Output of a DFT surrogate for possibly hypothetical materials.

[ML-DFT-HSE06] CuLa2GaS4 (copper lanthanum gallium sulfide) [I-42m, tetragonal], Va_Ga defect (remark: further charges may be stable): (1-/0) thermodynamic transition level below the conduction band edge = 1.47 eV
[ML-DFT-r2SCAN] Sc6Ni5Ge [Immm]: speed of longitudinal sound waves = 5.67 km s⁻¹
[ML-DFT-r2SCAN] LaY9ZrAl7Cu2 [R-3m, rhombohedral]: interband ε2 at 5 eV = 6.01
[ML-r2SCAN with spin–orbit coupling] K6Ca2Br5Cl5 [Pm, monoclinic]: VB spin splitting = 0.00 meV
[ML-DFT-HSE06] Gd2CrO6 (gadolinium chromium oxide) [Aea2, orthorhombic]: estimated smallest same-k valence-to-conduction gap with SOC = 3.27 eV
[ML-r2SCAN with spin–orbit coupling] K2GeZrSe4 [P2/m, monoclinic]: r2SCAN band gap with spin-orbit coupling = 0.28 eV
[ML-DFT-r2SCAN] Hf3Sn3Ge2W8O32 [P-1, triclinic]: E-modulus = 128 GPa
[ML-r2SCAN+U] Sr3MnSnO7 (strontium manganese tin oxide) [I4mm, tetragonal]: ΔE to next CB (same spin) = 1.20 eV
[ML-r2SCAN+rVV10 with HSE06 band edges] Sr2GeSe4(100)/ZrMo2O8(001) junction: conduction band offset of Sr2GeSe4 with respect to ZrMo2O8 = 1.19 eV
[ML-r2SCAN+U] Ba2MnGaO5 [Ima2], at 300 K: median relaxation time of heat-carrying phonons = 9.1 ps
[ML-DFT-r2SCAN] Sr2Be2As2O [P63/mmc]: polaron effective mass mp* (holes) = 0.53 m0
[ML-r2SCAN+rVV10 shifted to the HSE06 gap] Mg2P2Se6 [R-3, rhombohedral]: long-wavelength refractive index = 2.53